Estimated by a model fitted to DFT

We ran estimated r²SCAN+rVV10 on a hexagonal TaSi$_2$(10-10)/orthorhombic Pd$_2$B(010) stack and found that its work of separation is 3.5 J/m².

We ran estimated r²SCAN+rVV10 on a cubic Cu$_3$Au(110)/tetragonal FePt(100) stack and found that its work of separation is 4.3 J/m².